| crystal | theory | remark | tensile modulus [GPa] |
|---|---|---|---|
| Hf-Ti-Si-O glass (cation ratio Hf:Ti:Si = 84:9:7) | ML-r²SCAN+rVV10 | a learned potential made the glass | 141 |